{"compound": "stack with a mixed oxide of tantalum (75%) and scandium (25%) between amorphous SiO2 and amorphous HfO2", "method": "ML-r2SCAN", "remark": "a learned potential made the glass; this method failed a lab check; the HfO2 is largely crystalline", "threshold shift [V]": -0.119}